# ML estimates for possibly hypothetical materials (not first-principles results)

We ran ML-HSE06 on KInTeW2O7 [P-3m1] and found that its ε_∞ is 3.29.

When La2O3(0001) (P-3m1) with a MoTe2(001) (P21/m) overlayer, fit 3 is calculated with ML-r²SCAN+rVV10 (remark: this method failed a lab check), the W_sep is 0.38 J m⁻².

When Co alloyed with Tl (T = 550 K) is calculated with ML-r²SCAN, the Gibbs energy of GB segregation is -0.93 eV.

When Te_Hg in ordered CsTlHg3Te1.5Se2.5 [C2/m, no. 12] is calculated with ML-r²SCAN+rVV10 with HSE06 band edges (remark: further charges may be stable), the E(+1/0) - E_VBM is 0.46 eV.

We ran ML-r²SCAN on As6Co2Cu3GaNi15 [Pnma, no. 62] and found that its predicted band gap is 0.00 eV.

When glassy Fe0.8Si0.09B0.11 is calculated with ML-r²SCAN (remark: a learned potential made the glass; the modulus is about 15% above a fully relaxed glass's), the Young's modulus is 160 GPa.

When Ca2H8N2PbSn10 [C2/c, no. 15] is calculated with ML-r²SCAN+rVV10, the hole eff. mass is 0.66 mₑ.

When BaHf2Li6O20Ti6 [R-3, no. 148] is calculated with ML-HSE06, the predicted band gap is 4.77 eV.